Machine-learning estimates, not calculations

Calculations on a film of P2/c GdTaO$_4$ (001) on P-1 HfZrO$_4$ (001) [baddeleyite (001)] with ML-estimated r2SCAN+rVV10 yield a work of separation of 2.78 J/m².
Calculations on a film of P6/mmm TiB$_2$ (0001) on P4$_2$/nmc ZrO$_2$ (101) with ML-estimated r2SCAN+rVV10 (remark: this method failed a lab check: work of separation) yield a work of separation of 2.71 J/m².
With ML-estimated r2SCAN+rVV10, we obtain for a film of P-62m TaN (10-10) on Pm-3m VIr$_3$ (110) a work of separation of 4.96 J/m².
With ML-estimated r2SCAN+rVV10, we obtain for a film of Fm-3m Pt (100) on Fm-3m Ac (110) a work of separation of 4.11 J/m².